crystal	space group	method	remark	highest Γ-point phonon frequency [1/cm]
ZnP	#2	ML-r²SCAN	without LO-TO splitting	445
KNaPrTaO5	#129	ML-r²SCAN	without LO-TO splitting	826